Surrogate-model predictions for materials that may not exist (not calculations):

Within ML-r2SCAN, cubic lead beryllium titanium oxide (PbBe4TiO7) (F-43m, cubic) is found to have a Debye temperature from the mean phonon frequency of 932 K.

Within ML-r²SCAN+U, triclinic V4Rb6Br9Cl9 (P1, triclinic) is found to have a Debye temperature from the mean phonon frequency of 249 K.

orthorhombic Mg2SO3F2 (Pnma, orthorhombic) was studied in ML-r2SCAN, where its Debye temperature from the mean phonon frequency equals 778 K.

Na5Tm5Zn3Cd2W5O30 (P-4) was studied in ML-r2SCAN, where its Debye temperature from the mean phonon frequency equals 641 K.

Within ML-r2SCAN, Ti3Ge (Pm-3n) is found to have a Debye temperature from the mean phonon frequency of 360 K.

Sr2MgTeO6 (P21/c) was studied in ML-r²SCAN+U, where its Debye temperature from the mean phonon frequency equals 653 K.

Within ML-r2SCAN, tetragonal Ni-In-Zn compound Ni21InZn20 (P-42m, tetragonal) is found to have a Debye temperature from the mean phonon frequency of 342 K.

rhombohedral CaTiS3O12 (R3c, rhombohedral) was studied in ML-r2SCAN, where its Debye temperature from the mean phonon frequency equals 975 K.

KReO4 (P21/c) was studied in ML-r²SCAN+rVV10, where its Debye temperature from the mean phonon frequency equals 685 K.

triclinic IrP3O9 (P-1, triclinic) was studied in ML-r2SCAN, where its Debye temperature from the mean phonon frequency equals 1043 K.

Within ML-r2SCAN, monoclinic Bi6V4NaRbO20 (P21/c, monoclinic) is found to have a Debye temperature from the mean phonon frequency of 627 K.

rhombohedral Be4LiBN4 (R-3m, rhombohedral) was studied in ML-r2SCAN, where its Debye temperature from the mean phonon frequency equals 1208 K.

monoclinic CrPTeS3 (C2/m, monoclinic) was studied in ML-r²SCAN+rVV10, where its Debye temperature from the mean phonon frequency equals 470 K.

orthorhombic indium(III) phosphate (InPO4) (Pnma, orthorhombic) was studied in ML-r2SCAN, where its Debye temperature from the mean phonon frequency equals 922 K.

Within ML-r²SCAN+rVV10, tetragonal Nb3SiSn3SbSe12 (P4/mmm, tetragonal) is found to have a Debye temperature from the mean phonon frequency of 283 K.

Within ML-r²SCAN+rVV10, Cs3Ba2PaS6 (C2/m) is found to have a Debye temperature from the mean phonon frequency of 258 K.